At the ML-r2SCAN with hybrid band edges level, a-Zr<sub>0.8</sub>P<sub>0.2</sub>O<sub>1.9</sub> on top of GaN (remark: a learned potential made the glass; this method failed a lab check) shows an electron barrier of 1.84 eV.
According to ML-HSE06, Y on Sr's site in Sr2Bi2O5 [P21/m] (remark: further charges may be stable) has a transition level above valence band (0/-1) of 3.18 eV.
At the ML-r2SCAN+rVV10 with HSE06 band edges level, F-43m BeTe(110) on R-3m CdCl2(0001) shows a valence offset (film less substrate) of 3.34 eV.
At the ML-r2SCAN with HSE06 band edges level, the interface between Lu<sub>5</sub>Si<sub>3</sub> and Si(110), with Zn segregated at the interface (remark: this method failed a lab check) shows an electron barrier of 0.31 eV.
According to an ML model of a dielectric-dependent hybrid+SOC, β-Al1.25Ga0.75O3/β-Al1.25In0.5Ga0.25O3 on β-Ga2O3(001) (remark: this method failed a lab check) has an electron barrier from the first layer into the second of -0.63 eV.
At the ML-r2SCAN level, melt-quenched amorphous HfO<sub>2</sub>–Al<sub>2</sub>O<sub>3</sub> (88.3 mol% HfO<sub>2</sub>, 11.7 mol% Al<sub>2</sub>O<sub>3</sub>) (remark: a learned potential made the glass) shows a static dielectric constant of 17.2.
At the ML-r2SCAN+rVV10 level, a film of NbP(101) on trigonal La<sub>2</sub>O<sub>3</sub>(0001), coincidence cell 2 (remark: this method failed a lab check) shows a work of separation of 1.57 J/m².
At the ML-r2SCAN level, Y3Sr6In5 [Immm] shows an estimated band gap of 0.00 eV.
At the ML-r2SCAN+rVV10 level, monolayer BiOI on a CoSi<sub>2</sub>(111) electrode shows a unrelaxed work of separation of 0.28 J/m².
At the ML-r2SCAN+rVV10 level, a film of BaMoO<sub>4</sub>(101) on BeSe(111)A (remark: this method failed a lab check) shows a work of separation of 1.03 J/m².
According to ML-r2SCAN, Li5In5Te6Se4 [Ia-3] has an electronic permittivity by r2SCAN of 6.30.
At the ML-r2SCAN+rVV10 level, the ZnAuPS<sub>4</sub> (211) surface [#82] (from the bulk band edges) shows an ionization energy of 6.16 eV.
At the ML-r2SCAN+rVV10 level, melt-quenched amorphous Ge<sub>11</sub>Te<sub>38</sub>Se<sub>51</sub> (at.%) (remark: a learned potential made the glass) shows a formation energy of -0.01 eV/atom.
According to ML-r2SCAN, NdRb<sub>2</sub>Ge [#62] has a formation energy of -0.23 eV/atom.
At the ML-r2SCAN with hybrid band edges level, a-NbO<sub>1.82</sub>N<sub>0.45</sub> on top of Ge (remark: a learned potential made the glass; this method failed a lab check) shows an electron barrier of 0.76 eV.
At the ML-RPBE level, the CrCo<sub>2</sub>InC (102) surface [#123] shows an adsorption energy of H by RPBE of -0.37 eV.
At the ML-r2SCAN+rVV10 with HSE06 band edges level, the Ca<sub>4</sub>P<sub>2</sub>O(001)/Li<sub>2</sub>Se(110) interface shows a valence offset (film less substrate) of 1.18 eV.
According to ML-r2SCAN, V<sub>4</sub>FeCo<sub>3</sub> [#229] has a formation energy of -0.12 eV/atom.
At the ML-r2SCAN+rVV10 level, melt-quenched amorphous As<sub>25</sub>Se<sub>14</sub>S<sub>61</sub> (at.%) (remark: a learned potential made the glass) shows a density of 3.00 g/cm³.
At the ML-r2SCAN+rVV10 level, melt-quenched amorphous Ta<sub>2</sub>O<sub>5</sub>–SiO<sub>2</sub>–In<sub>2</sub>O<sub>3</sub> (41.9 mol% Ta<sub>2</sub>O<sub>5</sub>, 45 mol% SiO<sub>2</sub>, 13.2 mol% In<sub>2</sub>O<sub>3</sub>) (remark: a learned potential made the glass) shows a Young's modulus of 81 GPa.
At the ML-r2SCAN level, LaCo<sub>2</sub>Ni [#160] shows a shear modulus of 34.3 GPa.
At the ML-r2SCAN+rVV10 with HSE06 band edges level, Pd(111) on WO3(010) (monoclinic tungsten trioxide structure) shows an electron barrier of 0.12 eV.
According to ML-r2SCAN, the (110) surface of BiV3O9 [Imma] (from the bulk band edges) has an ionization energy of 8.25 eV.
At the ML-r2SCAN level, the Th<sub>6</sub>Al<sub>4</sub>Ge<sub>9</sub>N<sub>20</sub> (101) surface [#107] shows a surface energy of 1.29 J/m2.